Surrogate-model predictions for real and hypothetical materials (not calculations).

Formula & Symmetry & Method & Spin-splitting energy ΔE (VB) [meV] \\
\hline
N$_{4}$H$_{10}$SeSn & P2$_{1}$/c & ML-r2SCAN+SOC & 0.00 \\